{"compound": "C13H9CoNO5", "space_group": "Imma", "method": "ML-GW (G0W0@HSE06)", "estimated band gap [eV]": 3.75}
{"compound": "GaMn2LiO4", "space_group": "P1", "method": "ML-HSE06", "estimated band gap [eV]": 2.51}
{"compound": "Mg17Eu2", "space_group": "P6_3/mmc", "method": "ML-HSE06", "estimated band gap [eV]": 0.00}
{"compound": "RbCs5Cl6", "space_group": "C2/m", "method": "ML-HSE06", "estimated band gap [eV]": 6.29}
{"compound": "Li2Si2S5", "space_group": "Pmm2", "method": "ML-HSE06", "estimated band gap [eV]": 2.95}
{"compound": "Nd2MgBaSb2O2", "space_group": "P-4m2", "method": "ML-HSE06", "remark": "4f levels left out", "estimated band gap [eV]": 1.33}
{"compound": "RhGdO3", "space_group": "I-4", "method": "ML-HSE06", "estimated band gap [eV]": 2.36}
{"compound": "Ga2Ca3N4", "space_group": "C2/m", "method": "ML-HSE06", "estimated band gap [eV]": 1.96}
{"compound": "CsTlHgBr6", "space_group": "P312", "method": "ML-HSE06", "estimated band gap [eV]": 2.57}
{"compound": "Sn2Sr3Si4", "space_group": "C2/m", "method": "ML-HSE06", "estimated band gap [eV]": 0.00}
{"compound": "Sn5Y8Si", "space_group": "I-4", "method": "ML-HSE06", "estimated band gap [eV]": 0.00}
{"compound": "Au4ZrBiSb2", "space_group": "I4/mmm", "method": "ML-HSE06", "estimated band gap [eV]": 0.00}
{"compound": "Pb4PtCa23O32", "space_group": "Cmmm", "method": "ML-HSE06", "estimated band gap [eV]": 1.87}
{"compound": "Cd3Be2Mn3S8", "space_group": "R3m", "method": "ML-HSE06", "estimated band gap [eV]": 2.81}
{"compound": "TiAl3SnLiSi2O12", "space_group": "P2_1", "method": "ML-HSE06", "estimated band gap [eV]": 4.21}
{"compound": "Ba2PtS3", "space_group": "Immm", "method": "ML-HSE06", "estimated band gap [eV]": 0.61}
{"compound": "Mg2CuPCl2", "space_group": "Fdd2", "method": "ML-HSE06", "estimated band gap [eV]": 2.55}
{"compound": "Bi2SrOF10", "space_group": "P-1", "method": "ML-HSE06", "estimated band gap [eV]": 3.50}
{"compound": "GaNiGd3O7", "space_group": "P6_3", "method": "ML-HSE06", "estimated band gap [eV]": 4.62}
{"compound": "La6Sr4O12Se", "space_group": "I-43m", "method": "ML-HSE06", "estimated band gap [eV]": 4.31}
{"compound": "ReCaO4F", "space_group": "C2/m", "method": "ML-HSE06", "estimated band gap [eV]": 5.52}
{"compound": "K2Na(CO3)(CuCO3)·2H2O", "space_group": "Pnma", "method": "ML-HSE06", "estimated band gap [eV]": 4.31}
{"compound": "Ac4TeSe3", "space_group": "P6_3/mmc", "method": "ML-HSE06", "estimated band gap [eV]": 0.00}
{"compound": "Na5CaTaP4", "space_group": "I4/mmm", "method": "ML-HSE06", "estimated band gap [eV]": 1.89}